| formula | symmetry | case | theory | migration energy barrier [eV] |
|---|---|---|---|---|
| Sc4GeSiC | Cmcm | Si migration by the vacancy mechanism, path: the easiest | ML-r2SCAN on a learned potential's paths | 2.26 |
| magnesium zinc aluminum sulfide MgZnAl4S8 | #216 | vacancy-mediated magnesium self-diffusion, ion charge: 1, path: the easiest | ML-r2SCAN on a learned potential's paths | 0.90 |
| B3 C2 Gd2 | #65 | migration of the carbon interstitial, path: the easiest | ML-r2SCAN on a learned potential's paths | 0.81 |
| calcium platinum oxide Ca6PtO8 | #225 | migration of the calcium interstitial, ion charge: 2, path: the easiest | ML-r2SCAN on a learned potential's paths | 2.45 |
| copper indium titanium oxide CuIn2TiO6 | #146 | vacancy-mediated oxygen self-diffusion, ion charge: -2, path: the easiest | ML-r2SCAN on a learned potential's paths | 0.76 |
| Ba5Ti2N6 | P-1 | Ba migration by the vacancy mechanism, charge: 3, path: the easiest | ML-HSE06 on a learned potential's paths | 0.93 |
| intermetallic La2IrGa | #11 | migration of the lanthanum interstitial, path: the easiest | ML-r2SCAN on a learned potential's paths | 0.44 |
| Nb2 O9 Ra1 Sb2 | #20 | vacancy-mediated oxygen self-diffusion, ion charge: -2, path: the easiest | ML-HSE06 on a learned potential's paths | 0.64 |
| calcium hafnium nitride Ca16Hf17N34 | #216 | migration of the calcium interstitial, path: the easiest | ML-r2SCAN on a learned potential's paths | 1.39 |
| B10 Ba1 La2 O19 | #5 | vacancy-mediated barium self-diffusion, ion charge: 2, path: the easiest | ML-r2SCAN on a learned potential's paths | 2.89 |
| SrCrO4 | P21/c | Sr migration by the vacancy mechanism, charge: 2, path: the easiest | ML-r2SCAN on a learned potential's paths | 1.90 |
| Ca4Al3Ga3TeO12 | P2/m | Al migration by the vacancy mechanism, charge: 2, path: the easiest | ML-r2SCAN on a learned potential's paths | 2.07 |
| Se3 Te1 Zn4 | #215 | migration of the zinc interstitial, ion charge: 2, path: the easiest | ML-r2SCAN+rVV10 on a learned potential's paths | 0.47 |
| Ru5Ga2 | Ibam | Ru migration by the vacancy mechanism, path: the easiest | ML-r2SCAN on a learned potential's paths | 1.85 |
| silver cadmium yttrium sulfide AgCd2YS4 | #31 | vacancy-mediated silver self-diffusion, ion charge: 1, path: the easiest | ML-HSE06 on a learned potential's paths | 1.01 |
| Ac1 Sb3 Te6 | #204 | migration of the tellurium interstitial, path: the easiest | ML-HSE06 on a learned potential's paths | 0.31 |